According to ML-r²SCAN+rVV10 with HSE06 band edges, Pnma LaScO3(100) on R-3m La2GeI2(0001) has a valence band offset ΔE$_{v}$ (positive if lower in La$_{2}$GeI$_{2}$) of -1.67 eV.
According to ML-r²SCAN+rVV10 with HSE06 band edges, GeSb$_{2}$Te$_{4}$ (0001) contacted by TiO (001) (remark: this method failed a lab check) has a Schottky barrier Φ$_{n}$ of -0.22 eV.
At the ML-r²SCAN+rVV10 level, Nb(110) on ScPO4(100) (zircon structure) (remark: this method failed a lab check) shows an ideal work of separation of 1.16 J m⁻².
At the ML-r2SCAN level, the Al host with Se solute at T = 500 K shows a grain-boundary segregation free energy ΔG$_{seg}$ of -0.92 eV.
According to ML-r2SCAN, a largely disordered La$_{3}$Cu electrode on amorphous HfO$_{2}$, with 4.5 O/nm² at the interface (remark: a learned potential made the glass; this method failed a lab check) has a gate electrode EWF of 3.34 eV.
According to ML-r²SCAN+rVV10 with HSE06 band edges, PbTi$_{3}$O$_{7}$ (001) contacted by SiTe$_{2}$ (0001) (remark: this method failed a lab check) has a Schottky barrier Φ$_{n}$ of 1.60 eV.
At the ML-r²SCAN+rVV10 with HSE06 band edges level, TiS$_{2}$ (0001) contacted by Ru$_{5}$Si$_{3}$ (100) (remark: this method failed a lab check) shows a Schottky barrier Φ$_{n}$ of 0.20 eV.
At the ML-HSE06 level, a Mn-on-Ga substitution in ordered Ga$_{0.5}$Al$_{0.5}$N in Pmc2$_{1}$, #26 (remark: further charges may be stable) shows a trap level E$_{t}$ − E$_{v}$ (0/1−) of 2.13 eV.